Machine-learning estimates, not calculations

Calculations on a Fd-3m NdMg₂(110)/I4/mmm TiGa₃(112) stack with ML-r²SCAN+rVV10 yield a work of interfacial separation of 2.25 J/m².
Calculations on a Pm-3m TiTc(110)/P-3m1 TiSe₂(0001) stack with ML-r²SCAN+rVV10 yield a work of interfacial separation of 2.12 J/m².
With ML-r²SCAN+rVV10, we obtain for a R3m KBrO₃(11-20)/Pnma BaCu₂S₂(100) stack a work of interfacial separation of 0.7 J/m².
Calculations on a P6₃/mmc TaS₂(0001)/Pm-3n Mo₃Ga(111) stack with ML-r²SCAN+rVV10 yield a work of interfacial separation of 2.36 J/m².
Calculations on R32 Ni3Se2(10-11) on Fm-3m KF(100) with ML-r²SCAN+rVV10 (remark: this method failed a lab check: work of separation) yield a work of interfacial separation of 0.25 J/m².
With ML-r²SCAN+rVV10, we obtain for a Fm-3m LaTe(100)/P6₃/mmc Ti₃Al(10-10) stack a work of interfacial separation of 2.16 J/m².
Calculations on P21/c Ba2TiO4(010) on I41/amd TbVO4(110) with ML-r²SCAN+rVV10 yield a work of interfacial separation of 1.07 J/m².
With ML-r²SCAN+rVV10, we obtain for a Pm-3m Sc₃InN(110)/Fm-3m AgCl(110) stack (remark: this method failed a lab check: work of separation) a work of interfacial separation of 2.21 J/m².
With ML-r²SCAN+rVV10, we obtain for a P6₃/mmc MnBi(10-10)/Cc Cu₂GeS₃(010) stack (remark: this method failed a lab check: work of separation) a work of interfacial separation of 0.85 J/m².
With ML-r²SCAN+rVV10, we obtain for a Pm-3m LiTl(110)/P6₃/mmc NiAs(10-10) stack a work of interfacial separation of 1.59 J/m².
Calculations on a P2₁/m HfSe₃(001)/F-43m ZrCoBi(110) stack with ML-r²SCAN+rVV10 yield a work of interfacial separation of 1.32 J/m².
With ML-r²SCAN+rVV10, we obtain for Pm-3m PrHg(110) on P3221 SiO2(10-10) (remark: this method failed a lab check: work of separation) a work of interfacial separation of 2.77 J/m².
With ML-r²SCAN+rVV10, we obtain for Rh(001) on top of Al-terminated Nb₂AlC(0001) (211 MAX structure) (remark: this method has passed no lab check, and failed one on pairs that react) a work of separation (WoS) of 5.77 J/m².
Calculations on an Im-3m Nb(100)/Pm-3m VIr₃(100) stack with ML-r²SCAN+rVV10 yield a work of interfacial separation of 5.27 J/m².
With ML-r²SCAN+rVV10, we obtain for a Pnnm NiSb₂(010)/P-31m BaSb₂O₆(10-11) stack (remark: this method failed a lab check: work of separation) a work of interfacial separation of 0.66 J/m².
With ML-r²SCAN+rVV10, we obtain for a Pm-3m TbZn(110)/Fm-3m InTe(110) stack a work of interfacial separation of 1.79 J/m².
Calculations on an I4/mcm Hf₂Si(001)/P6/mmm ZrB₂(10-11) stack with ML-r²SCAN+rVV10 yield a work of interfacial separation of 4.51 J/m².
Calculations on Pm-3m MgPd(100) on I4/mmm NbPd3(001) with ML-r²SCAN+rVV10 yield a work of interfacial separation of 3.81 J/m².
With ML-r²SCAN+rVV10, we obtain for a Pm-3m FeNi₃(110)/P2₁/c MoO₂(10-1) stack a work of interfacial separation of 2.45 J/m².
With ML-r²SCAN+rVV10, we obtain for a P2₁/c NdCuS₂(001)/P6₃/mmc MoS₂(0001) stack a work of interfacial separation of 0.26 J/m².
Calculations on a Pm-3m Na₃OCl(110)/Fd-3m ZnRh₂O₄(110) stack with ML-r²SCAN+rVV10 yield a work of interfacial separation of 2 J/m².
With ML-r²SCAN+rVV10, we obtain for a Fm-3m Pd(111)/I4/mmm Ca₄Sb₂O(001) stack (remark: this method failed a lab check: work of separation) a work of interfacial separation of 2.15 J/m².
With ML-r²SCAN+rVV10, we obtain for a Pm-3m TmMg(100)/Fm-3m Fe₃Al(100) stack a work of interfacial separation of 3.14 J/m².
Calculations on a P6₃/mmc Re(10-11)/I-4 Ni₃P(110) stack with ML-r²SCAN+rVV10 yield a work of interfacial separation of 3.99 J/m².
With ML-r²SCAN+rVV10, we obtain for an I4/mcm Hf₂Si(001)/I-4 BAsO₄(100) stack (remark: this method failed a lab check: work of separation) a work of interfacial separation of 3.93 J/m².
With ML-r²SCAN+rVV10, we obtain for a Pmmn Cu₃Ge(100)/P-62m Pt₂Ge(10-10) stack a work of interfacial separation of 2.86 J/m².
Calculations on a Fm-3m Cu(110)/Fd-3m Ti₂C(100) stack with ML-r²SCAN+rVV10 yield a work of interfacial separation of 3.23 J/m².
Calculations on a Cmcm ZrGe₂(010)/Pnma BaCO₃(001) stack with ML-r²SCAN+rVV10 (remark: this method failed a lab check: work of separation) yield a work of interfacial separation of 0.32 J/m².
With ML-r²SCAN+rVV10, we obtain for a P6₃/mmc AuSn(0001)/Pna2₁ CdP₂(100) stack (remark: this method failed a lab check: work of separation) a work of interfacial separation of 1.21 J/m².
Calculations on P4/mmm PdHg(101) on Im-3m Nb(110) with ML-r²SCAN+rVV10 yield a work of interfacial separation of 3.3 J/m².
With ML-r²SCAN+rVV10, we obtain for an Im-3m Cs(100)/Pnnm CaCl₂(110) stack (remark: this method failed a lab check: work of separation) a work of interfacial separation of 0.3 J/m².
Calculations on an I4/mcm CoSn₂(110)/F-43m YPtSb(110) stack with ML-r²SCAN+rVV10 (remark: this method failed a lab check: work of separation) yield a work of interfacial separation of 1.74 J/m².